formula  symmetry  case  method  remark  result
strontium hafnium sulfide (Sr₃Hf₂S₇)  P4₂/nmc, no. 137  -  ML-r2SCAN+rVV10  -  electron effective mass 0.3 m_0
Zn0.5625Cd0.4375Se/In0.875Ga0.125As0.5P0.5 on InP(001)  -  -  ML-HSE06 + SOC  this method failed a lab check  valence-band offset (Zn₀.₅₆₂₅Cd₀.₄₃₇₅Se minus In₀.₈₇₅Ga₀.₁₂₅As₀.₅P₀.₅) -0.6 eV
barium indium germanide (Ba₃InGe₄)  Pmmn, no. 59  -  ML-GW (G0W0 from r2SCAN)  -  estimated energy band gap 0.2 eV
magnesium cadmium selenide (MgCd₃Se₄)  P4̄3m, no. 215  point defect Gd_Cd  ML-HSE  further charges may be stable; 4f levels left out  (0/+) charge transition level above the VBM 2.1 eV
ZnCdCu₂Ge₂S₇(001)  P1̄, no. 2  -  ML-r²SCAN  -  VBM depth below vacuum 5.4 eV
La3Au2In9  Immm  (101) surface  ML-r²SCAN  -  work function Φ 3.8 eV
Fm3̄m CaSe(100)/P3̄1m BaSb₂O₆(101̄2)  -  -  ML-r2SCAN+rVV10 with HSE06 band edges  -  valence-band offset (CaSe minus BaSb₂O₆) 3.0 eV
amorphous Sb60Sc40 oxide  -  -  ML-r²SCAN  a learned potential made the glass  static dielectric constant ε0 16
silver orthosilicate (Ag₄SiO₄)  P4₂/n, no. 86  -  ML-r²SCAN  -  ion-clamped dielectric constant 5.3
K₂AgAlSbAs  C2/m, no. 12  Ag and Sb on each other's sites, charge: 0  ML-r2SCAN+rVV10  -  close anti-site pair energy 1.4 eV
crystalline Ta₃Zr electrode on a-ZrO₂, with 7 interfacial O atoms per nm²  -  -  ML-r²SCAN  a learned potential made the glass; this method failed a lab check  effective work function of the metal on the dielectric 3.7 eV
R-3m KLaO2(10-14) on P21/c Ca3WO6(010)  -  -  ML-r2SCAN+rVV10  this method failed a lab check  interfacial work of separation 0.9 J/m2